Predictions of a model fitted to DFT for possibly hypothetical materials.

ML-r2SCAN run on intermetallic Mo2CuAl5 in Cmmm finished: volume-specific absorption cross-section σ_abs/V of a small sphere in H₂O (400–700 nm) = 6.27 μm²/μm³
ML-r2SCAN+U run on NiGeO3 in C2/c, T = 300 K finished: frequency below which phonons contribute 90% of κL = 169 1/cm